Zn2Si2S7 in C2 by ML-r2SCAN meta-GGA -> frequency of the strongest IR mode 527 cm^-1
ordered Al0.25In0.25Ga0.5Sb in P-43m by ML-r2SCAN+rVV10 and r2SCAN -> frequency of the strongest IR mode 299 cm^-1
BaYCuO3 in F-43m by ML-r2SCAN meta-GGA -> frequency of the strongest IR mode 355 cm^-1
FeCuAgGeS4 in Cm by ML-r2SCAN meta-GGA -> frequency of the strongest IR mode 348 cm^-1
K2CdAs2O6Br2 in Cm by ML-r2SCAN meta-GGA -> frequency of the strongest IR mode 859 cm^-1
MgGeV2O8 in C2/m by ML-r2SCAN meta-GGA -> frequency of the strongest IR mode 702 cm^-1
CoCu3Se8O20 in Cc by ML-r2SCAN+U and HSE06 -> frequency of the strongest IR mode 655 cm^-1
Ba2NiF4 in Pnma by ML-r2SCAN meta-GGA -> frequency of the strongest IR mode 276 cm^-1
SrAlSbO6 in P-31c by ML-r2SCAN meta-GGA -> frequency of the strongest IR mode 507 cm^-1
TlGa3(BO3)4 in R32 by ML-r2SCAN+rVV10 and r2SCAN -> frequency of the strongest IR mode 1221 cm^-1
Mg2YRuO6 in P21/c by ML-r2SCAN and HSE06 -> frequency of the strongest IR mode 510 cm^-1
Sr5As2P6 in C2/m by ML-r2SCAN+rVV10 and r2SCAN -> frequency of the strongest IR mode 361 cm^-1